ML-r2SCAN+rVV10 with HSE06 band edges gives P63/mmc LiO(10-10) on R-3m Cs2O(0001) a valence band step from the substrate to the film of -2.06 eV.
ML-r2SCAN+rVV10 with HSE06 band edges gives Fm-3m RbBr(100) on Ia-3 Tm2O3(110) (remark: 4f levels left out) a valence band step from the substrate to the film of -0.65 eV.
ML-r2SCAN+rVV10 with HSE06 band edges predicts that C2/m Al2O3(100) with a Pnma Ca2SiO4(100) overlayer has a valence band step from the substrate to the film of 0.44 eV.
ML-r2SCAN+rVV10 with HSE06 band edges predicts that Cmce P(010) with a P6_3mc InN(11-20) overlayer has a valence band step from the substrate to the film of -1.31 eV.
ML-r2SCAN+rVV10 with HSE06 band edges gives Fm-3m LiF(100) on I4/mmm SrO2(001) a valence band step from the substrate to the film of -3.70 eV.
ML-r2SCAN+rVV10 with HSE06 band edges predicts that P6_322 BaAl2O4(0001) with a F-43m ZnTe(110) overlayer has a valence band step from the substrate to the film of 2.74 eV.
ML-r2SCAN+rVV10 with HSE06 band edges gives P4/nmm SrTiN2(001) with an Immm Sr2PdO3(101) overlayer a valence band step from the substrate to the film of -1.02 eV.
ML-r2SCAN+rVV10 with HSE06 band edges gives Pm-3m SrZrO3(110) with a Fm-3m BaF2(110) overlayer a valence band step from the substrate to the film of -3.16 eV.
ML-r2SCAN+rVV10 with HSE06 band edges gives F-43m CuCl(110) with a Pmn2_1 Ag3PS4(100) overlayer a valence band step from the substrate to the film of -0.60 eV.
ML-r2SCAN+rVV10 with HSE06 band edges predicts that I4/mmm Sr3Ti2O7(001) with a Pa-3 RuSe2(100) overlayer has a valence band step from the substrate to the film of -0.24 eV.
ML-r2SCAN+rVV10 with HSE06 band edges gives P42/mnm MnF2(100) on C2/m Zn2V2O7(021) a valence band step from the substrate to the film of 0.91 eV.
ML-r2SCAN+rVV10 with HSE06 band edges predicts that R-3m GeSb2Te4(0001) with a Fm-3m LiCl(100) overlayer has a valence band step from the substrate to the film of -3.26 eV.